compound & space group & method & lowest plasmon [eV] \\
\hline
tetragonal samarium palladium silicide SmPd2Si2 & #139 & ML-r²SCAN & 15.7 \\